## melt-quenched amorphous Ni-B-Ta (39 at.% B and 10 at.% Ta, balance Ni)
ML-r2SCAN results
remark: a learned potential made the glass
ΔE_form: -0.21 eV/atom

## ZrS3 monolayer supported on W (111)
ML-r2SCAN+rVV10 with HSE06 band edges results
remark: this method failed a lab check
n-type Schottky barrier height: 0.01 eV